These calculated values have been blurred a little, so none is exact.

With the approximate r2SCAN functional, the (0/−1) level relative to the valence band maximum for an oxygen vacancy neighboring a tungsten-for-hafnium substitution (V$_{O}$–W$_{Hf}$) in baddeleyite-type HfO$_2$ works out to 3.57 eV.
The approximate r2SCAN unrelaxed work of separation for crystalline NiOs/HfO$_2$, with 2 O/nm² at the interface (remark: a learned potential made the glass) is about 1.85 J/m2.
Note that the approximate HSE06 pairing energy (neutral pair from neutral constituents, energy released on pairing) for a scandium-for-zirconium substitution neighboring a carbon-for-oxygen substitution (Sc$_{Zr}$–C$_{O}$) in monoclinic ZrO$_2$ is 2.65 eV.
Here the ΔE vs. main interface site (N site, GaN atomic layer 4) for substitutional C on the N site at the Al$_{0.25}$Ga$_{0.75}$N/GaN(0001) interface (impurity sheet density 2.85×10¹⁴ cm⁻²) is given by approximate r2SCAN as about -0.04 eV.
Approximate r2SCAN | Si incorporated on Ga or In sites at the In$_{0.25}$Ga$_{0.75}$As/GaAs(001) heterojunction interface (impurity sheet density 1.56×10¹⁴ cm⁻²) | energy of the impurity replacing Ga in the third atomic layer of GaAs with respect to the main interface site | 0.0 eV
The predicted impurity segregation energy (interface minus bulk In$_{0.5}$Ga$_{0.5}$P) for Sb incorporated on As or P sites at the In$_{0.5}$Ga$_{0.5}$P/GaAs(001) heterojunction interface (impurity sheet density 0.78×10¹⁴ cm⁻²), using approximate r2SCAN, is -0.16 eV.
For reference, the approximate r2SCAN partition energy ΔE$_{part}$ (Si$_{0.5}$Ge$_{0.5}$ − Si) for the Cl interstitial at the interface between Si$_{0.5}$Ge$_{0.5}$ and the Si(111) substrate (impurity sheet density 1.95×10¹⁴ cm⁻²) (remark: the alloy is an ordered stand-in) is -0.3 eV.
The pairing energy ((F$_{O}$-Zn$_{Al}$)$^{0}$ from F$_{O}^{+1}$ + Zn$_{Al}^{-1}$, energy released on pairing) for a zinc-for-aluminum substitution neighboring a fluorine-for-oxygen substitution (Zn$_{Al}$–F$_{O}$) in sapphire (Al$_2$O$_3$), according to approximate PBE0, is about 1.00 eV.
The impurity segregation energy (interface minus bulk In$_{0.5}$Al$_{0.5}$P) that approximate r2SCAN assigns to substitutional S on the P site at the In$_{0.5}$Al$_{0.5}$P/In$_{0.5}$Ga$_{0.5}$P(001) interface (impurity sheet density 0.78×10¹⁴ cm⁻²) is -0.03 eV.
Question: For I-42d AgInSe$_2$ (110) grown on Fm-3m SrCl$_2$ (110), what is the valence band offset E$_v$(film) − E$_v$(substrate) in approximate r2SCAN+rVV10 with HSE06 band edges? Answer: about 2.51 eV.
The approximate HSE06 result for the metastable (+3/+2) level's depth below the conduction band minimum of N on O's site next to a vacancy of Mg in MgO (Fm-3m) (remark: N_O–v_Mg(+3) can rearrange into a lower defect; N_O–v_Mg can rearrange into a lower defect) is about 5.15 eV.
In the case of interstitial hydrogen neighboring a calcium-for-gallium substitution (H$_{i}$–Ca$_{Ga}$) in alpha-GaN, the pairing energy (neutral pair from neutral constituents, energy released on pairing) from approximate HSE06 is about 4.4 eV.
Going by approximate HSE06, the highest TS energy among impurity hops for Ga migration by the vacancy mechanism in SiC (P63mc, 4H, on Si's site, paired with a vacancy of Si, charge -2, unpaired electrons: 3) (remark: The lowest form has the vacancy as far from the guest as the definition allows, so they may repel, and be kept together only by the definition; At the lowest form or the saddle a carrier is only weakly bound, and spreads over much of the supercell; If the spin changes on the way, to 1 unpaired electrons, the barrier in r2SCAN could be as low as 3.64 eV; If the spin changes on the way, to 1 unpaired electrons, the barrier in HSE06 could be as low as 3.52 eV) should be about 2.96 eV.
Using approximate r2SCAN, we find that the upper bound for the barrier height of long-range 3-D migration for Si migration by the vacancy mechanism in YOF (R-3m, rhombohedral, on Y's site, paired with a vacancy of Y, charge -2) is about 5.8 eV.
System: an oxygen-for-selenium substitution neighboring an oxygen-for-selenium substitution (O$_{Se}$–O$_{Se}$) in 2H-WSe$_2$; functional: approximate HSE06; pairing energy (neutral pair from neutral constituents, energy released on pairing): about 0.35 eV.
